ML estimates (not simulated directly)

ML-r2SCAN meta-GGA run on trigonal HfCo2AsN (P-3m1) finished: average linear thermal expansion coefficient at 300 K = 10 ppm/°C